{"compound": "magnesium sulfide/InxAl1−xP (x = 0.6875) heterojunction on a (110) GaAs substrate", "method": "ML-HSE06 + SOC", "remark": "this method failed a lab check", "band offset CBM(In0.6875Al0.3125P) − CBM(MgS) [eV]": -0.3}